Machine-learning estimates for known or invented materials (not simulated directly).

ML-r2SCAN+rVV10 with HSE06 band edges run on R-3m RbLuS2(10-14) on F-43m SiC(110) finished: valence-band offset (RbLuS₂ minus SiC) = -0.47 eV